Within ML-r2SCAN meta-GGA, hexagonal FeTi<sub>6</sub> (No. 187) is found to have a predicted band gap of 0.0 eV.